Estimates, from a fitted model

# ML-estimated melting temperature T_m [K]; ML-estimated formation enthalpy [eV/atom]
B1 S14: 390 -0.08
H12 Si24: 800 0.02
Li8TiO6: 1400 -2.39
PbI₄ (plumbic iodide): 520 -0.32
Al8 Mn4 Pr1: 1500 -0.33
AsF₃ (trifluoroarsine): 300 -2.19
I6 Rb3 Tb1: 930 -1.68
As1 F3 O1 [Pnma]: 340 -1.97
Cs3Ga2Br9: 700 -1.59
Ta3Ir: 2900 -0.47
K2AgIO5: 930 -0.96
Ni3 Sn1 Zr3: 1600 -0.60
Ag1 Ti2: 1400 -0.03
PtF2: 1000 -1.22
GaH₃ (gallium(III) hydride) [P2₁3]: 230 0.16
TlH: 380 0.23
As4 K12 S13: 870 -1.11
Lu1 Zn2: 1300 -0.42
Au1 B1 Cr1: 1600 -0.12
Au1 Sb1: 720 -0.05
Cs4Sb2O7: 1100 -1.82
K2CdGeSe4: 1000 -0.93
Eu1 Ge1 Se4 Zn1: 1200 -1.09
Br6 Pr1 Rb3 [Fm-3m]: 1000 -2.12